Machine-learning estimates, not calculations

{"compound": "bixbyite indium oxide", "space_group": "Ia-3, #206", "system": "F dopant on an O site paired with vanadium in an interstitial position", "method": "ML-HSE06", "remark": "shallow levels aren't counted", "(3+/4+) defect level above the top of the valence band [eV]": 1.64}
{"compound": "bixbyite Y2O3", "system": "Ca in place of one Y atom next to a Te_O substitution", "method": "ML-HSE06", "remark": "shallow levels aren't counted", "transition level above valence band (+3/+1) [eV]": 1.12}
{"compound": "4H-SiC", "space_group": "P63mc", "system": "Be on Si's site next to vanadium (V, which isn't a vacancy) on Si's site", "method": "ML-HSE06", "remark": "shallow levels aren't counted", "(-2/-3) thermodynamic transition level above the valence band edge [eV]": 3.12}
{"compound": "orthorhombic Si2N2O", "system": "B on Si's site next to Mo on Si's site", "method": "ML-HSE06", "remark": "shallow levels aren't counted", "transition level above valence band (-1/-2) [eV]": 5.4}
{"compound": "monoclinic HfO2", "system": "F atom occupying an O site next to a Li_i interstitial", "method": "ML-estimated HSE06", "remark": "shallow levels aren't counted", "position of the 0/-2 level above the VBM [eV]": 5.61}
{"compound": "bulk hexagonal BN", "system": "nearest-neighbour pair of an interstitial Fe atom and the In_B substitutional defect", "method": "ML-predicted HSE06", "remark": "shallow levels aren't counted", "0/-1 ionization level above the VBM [eV]": 4.48}
{"compound": "diamond cubic Si", "space_group": "Fd-3m", "system": "complex of Au replacing a Si atom and Sn replacing a Si atom", "method": "ML-HSE06", "remark": "shallow levels aren't counted", "ε(+1/0) referenced to the valence band edge [eV]": 0.26}
{"compound": "β-Ga2O3", "system": "Mn_Ga substitution next to Ni on the Ga site", "method": "estimated HSE06", "remark": "shallow levels aren't counted", "transition level above valence band (-1/-2) [eV]": 3.21}
{"compound": "wurtzite AlN", "system": "tungsten atom occupying an aluminum site beside indium substituting for aluminum", "method": "surrogate HSE06", "remark": "shallow levels aren't counted", "0/-1 ionization level above the VBM [eV]": 4.82}
{"compound": "alpha-Al2O3", "space_group": "R-3c", "system": "single H interstitial next to As on the Al sublattice", "method": "estimated HSE06", "remark": "shallow levels aren't counted", "(+3/+1) level measured from the valence band maximum [eV]": 3.05}
{"compound": "quartz-type GeO2", "system": "Ba at a site normally held by Ge as a nearest neighbour of substitutional Sn on the Ge site", "method": "ML-HSE06", "remark": "shallow levels aren't counted", "energy of the +1/0 transition above the valence band top [eV]": 1.19}
{"compound": "m-ZrO2", "system": "one As atom in place of a host Zr atom immediately neighbouring Cl at a site normally held by O", "method": "ML-HSE06", "remark": "shallow levels aren't counted", "transition level above valence band (+2/0) [eV]": 3.07}
{"compound": "2H-WSe2", "space_group": "P63/mmc", "system": "complex of Al on the W site and Ge replacing a W atom", "method": "surrogate HSE06", "remark": "shallow levels aren't counted", "energy of the -1/-2 transition above the valence band top [eV]": 0.58}
{"compound": "tetragonal SrTiO3", "space_group": "I4/mcm", "system": "Re occupying one Ti site as a nearest neighbour of one Y atom in place of a host Ti atom", "method": "ML-HSE06", "remark": "shallow levels aren't counted", "transition level above valence band (0/-1) [eV]": 2.91}
{"compound": "zinc-blende InP", "system": "B on In's site next to interstitial N", "method": "ML-predicted HSE06", "remark": "shallow levels aren't counted", "+1/0 level relative to the VBM [eV]": 0.57}
{"compound": "tetragonal SnO", "system": "Sr on Sn's site next to interstitial Mn", "method": "ML-predicted HSE06", "remark": "shallow levels aren't counted", "transition level for +2/+1 relative to the VBM [eV]": 0.39}